Estimates for ideal, clean interfaces

## Fdd2 Y3Ge5(001) on I-42m Cu2ZnGeSe4(001)
estimated r²SCAN+rVV10 results
remark: this method failed a lab check: work of separation
interface separation energy: 1.09 J/m^2